Surrogate-model predictions

| Compound | Theory | Remark | Work of separation [J/m²] |
|---|---|---|---|
| SiTe2(0001)/BaSe3(100) stack | ML-r²SCAN+rVV10 | this method failed a lab check: work of separation | 0.24 |
| Nb5Te4(110)/ZrN(100) stack | ML-r²SCAN+rVV10 | - | 1.05 |
| MoP(10-10)/LiRhO2(0001) stack | ML-r²SCAN+rVV10 | this method failed a lab check: work of separation | 0.77 |
| Sr2NI(10-14)/KCl(110) stack | ML-r²SCAN+rVV10 | - | 0.36 |